Machine-learning estimates, not calculations

According to ML-DFT-r2SCAN, vanadium migration by the interstitial mechanism in WS2 (P63/mmc) (bulk 2H, charge +1) has a migration barrier of 1.05 eV. According to ML-DFT-HSE06, migration of the Sb interstitial in rhombohedral LaAlO₃ (1+ charge state) has a migration barrier of 1.13 eV.